ML estimates for known or invented materials

[ML-r²SCAN] Mn3NbPd4Pt3Sn [P3m1]: solar absorptance αs (opaque) = 43.0 %
[ML-r²SCAN] Ba2In3Ir4Sn [P-4m2]: electronic density of states N(EF) with SO coupling = 0.498 per eV per atom